Machine-learning estimates for materials that may not exist

[ML-r2SCAN] MnCoC2 (manganese cobalt carbide) (space group Amm2, #38): electrical resistivity at 300 K = 34.9 μΩ·cm
[ML-r2SCAN] Ce1 Mg1 Na1 O1 Se2 (space group Imm2, #44), (110) surface: ionisation energy = 2.84 eV
[ML-r²SCAN+rVV10] C6H13N3O2S (space group P-1, #2): shear modulus of elasticity = 6.1 GPa
[ML-r²SCAN+rVV10] amorphous Si81Hf19 oxynitride with 37% N (remark: a learned potential made the glass): E = 129 GPa
[ML-r²SCAN+rVV10 with HSE06 band edges] 1L-WSe2 in contact with Ni(110) (remark: this method failed a lab check): φBn = 0.79 eV
[ML-r²SCAN+rVV10 with HSE06 band edges] pyrochlore-type La2Zr2O7(110) covered by rhombohedral RbTbS2(10-14) (remark: 4f levels left out): hole barrier from RbTbS2 into La2Zr2O7 = 1.91 eV
[ML-r2SCAN] Sr2InTaO6 (strontium indium tantalum oxide) (space group Fm-3m, #225), pair of In_Ta and Ta_In antisite defects, charge: 0: ΔE for site exchange of a nearby atom pair = 1.08 eV
[an ML model of a dielectric-dependent hybrid+SOC] Ba0.5Pb0.5Hf0.25Ti0.75O3/KNbO3 heterojunction, strained to BaSnO3 (001) (remark: this method failed a lab check): electron barrier from Ba0.5Pb0.5Hf0.25Ti0.75O3 into KNbO3 = -0.37 eV
[ML-r2SCAN] In1 O4 Rb1 Si1 (space group P31c, #159): high-frequency dielectric constant = 2.64
[ML-r2SCAN] Nb5NiSb3 (space group P63/mcm): formation energy per atom = -0.30 eV atom⁻¹
[ML-r²SCAN+rVV10 with HSE06 band edges] B1 NdTe(100) on top of tetragonal MgAs4(100) (remark: this method failed a lab check; 4f levels left out): φBn = 0.65 eV
[ML-r²SCAN with HSE06's shift] amorphous As52Sc48 oxide (remark: a learned potential made the glass; this method failed a lab check): predicted Tauc optical gap = 5.04 eV
[ML-r2SCAN] ZrTi15O32 (zirconium titanium oxide) (space group I-4m2, #119): shear modulus of elasticity = 56 GPa
[ML-r2SCAN] Li2ScSbSe4 (space group C2/c), (111) surface: ionisation energy = 4.93 eV
[ML-r2SCAN] NaBiSe2 (sodium bismuth selenide) (space group Cmmm, #65): clamped-ion permittivity ε∞ computed with the r2SCAN functional = 10.9
[ML-r²SCAN+rVV10 with HSE06 band edges] 3C-Ag(111) on top of rhombohedral ZrCl2(0001) (remark: this method failed a lab check): φBn = 0.82 eV
[ML-r2SCAN] a-SiO2/a-HfO2 heterostructure with a ternary oxide interlayer of 75 cation% Po and 25 cation% Cs (remark: a learned potential made the glass; this method failed a lab check; the HfO2 is largely crystalline): change in threshold voltage = -1.267 V
[ML-r2SCAN] K8HfZr3H24 (potassium hafnium zirconium hydride) (space group P-1, #2) (remark: without LO-TO splitting): highest optical phonon frequency at Γ = 1729 cm-1
[an ML model of a dielectric-dependent hybrid+SOC] SrHfS3/BaHf0.75Ti0.25O3 heterojunction, strained to YInO3 (001) (remark: this method failed a lab check): hole barrier from SrHfS3 into BaHf0.75Ti0.25O3 = -0.02 eV
[ML-r2SCAN] Ba-Sc compound Ba7Sc2 (space group P-62m, #189): predicted band-gap energy = 0.00 eV
[an ML model of a dielectric-dependent hybrid+SOC] β-In0.25Ga1.75O3/β-AlIn0.25Ga0.75O3 on β-Ga2O3(010) (remark: this method failed a lab check): hole barrier from β-In0.25Ga1.75O3 into β-AlIn0.25Ga0.75O3 = 0.04 eV
[ML-r²SCAN+U] La2MoO6 (lanthanum molybdenum oxide) (space group I41/acd, #142), (101) surface, from the bulk band edges: ionisation energy = 6.28 eV
[ML-r2SCAN] Sr3MoN4 (strontium molybdenum nitride) (space group Pmn21, #31), (010) surface, from the bulk band edges: ionisation energy = 2.58 eV
[ML-r²SCAN with HSE06's shift] a-Mg0.56Si0.44O1.44 (remark: a learned potential made the glass; this method failed a lab check): predicted Tauc optical gap = 5.68 eV
[ML-r²SCAN+D3] a-Ga0.09Te0.91 (remark: a learned potential made the glass): energy of formation per atom = 0.03 eV atom⁻¹
[ML-r2SCAN] Ni-Ir-Pt compound Ni4IrPt4 (space group I4/mmm, #139): shear modulus of elasticity = 99 GPa
[ML-r2SCAN] MgNiGe (space group Pnma), (001) surface: work function = 3.64 eV
[ML-r²SCAN with HSE06 band edges] Er3Si5 on top of ZnO(0001) (remark: this method failed a lab check; 4f levels left out): φBn = -0.61 eV
[ML-r2SCAN] W-Al compound W4Al17 (space group C2/c, #15): bulk modulus B = 130 GPa
[ML-r²SCAN+rVV10] a-SiGeMgOxNy (Si:Ge:Mg = 55:31:14, O:N = 54:46) (remark: a learned potential made the glass): density ρ = 3.39 g/cm^3
[ML-r²SCAN+rVV10] a-Ge0.53Si0.47 (remark: a learned potential made the glass): density ρ = 4.51 g/cm^3
[an ML model of the bands' velocities (r²SCAN, with PBEsol's spin-orbit correction)] Sc5AuS5 (space group C2/m): ħω_p (r²SCAN) = 2.58 eV